To the reader: each result here is what a machine-learned model estimates the named functional would give, not a calculation or measurement. Some random noise has been added.

Our ML-r²SCAN estimate of the bulk-to-interface transfer energy (dopant energy at the best interface site minus that in the semiconductor) for the Cl_i defect placed at the Sc<sub>2</sub>Pt (relaxed from COD 2106085)-on-Si(111) interface (remark: an idealized interface) is -3.8 eV.
With the ML-r²SCAN functional, the interface segregation energy (lowest-energy interface site minus semiconductor bulk site) for one Be atom in place of a host Si atom sitting between the Sc<sub>5</sub>Si<sub>3</sub> film and the Si(111) surface (remark: an idealized interface) works out to -1.6 eV.
Within ML-r²SCAN, the solute segregation energy (energy with the dopant at its preferred interface site less that with it in the semiconductor) for a single As atom replacing Si at the interface that Si(001) forms with Pb (fcc) (remark: an idealized interface) comes to about -1.1 eV.
The minimum segregation energy (interface minus semiconductor interior, at the most favourable site) obtained with ML-r²SCAN for one In atom in place of a host Si atom at the NbNi<sub>3</sub>/Si(111) interface (remark: an idealized interface) is about -1.09 eV.
Based on ML-r²SCAN, the segregation energy (minimum dopant energy over interface sites minus its energy within the semiconductor) for a single N interstitial at an interface site in the Mo/Si(110) stack (remark: an idealized interface) is estimated at about -2.0 eV.
According to ML-r²SCAN, the best-site segregation energy for S at an interstitial site in the interfacial region of GdSi<sub>2</sub> (ThSi2 type)/Si(001) (remark: an idealized interface) equals -4.49 eV.
Our ML-r²SCAN estimate of the segregation energy per dopant atom for the B-on-Ge substitution at the interface of Bi (arsenic type) on Ge(001) (remark: an idealized interface) is about 0.07 eV.
